# Machine-learning estimates for real and hypothetical materials (not calculations)

When ZrZn2 on an AlGaN2 (10-10) substrate is calculated with ML-r2SCAN with HSE06 band edges (remark: this method failed a lab check), the ΦBn is 1.5 eV.
We ran ML-r2SCAN+U on triclinic Ca8PbCu7F32 (P1) and found that its modulus of rigidity is 31 GPa.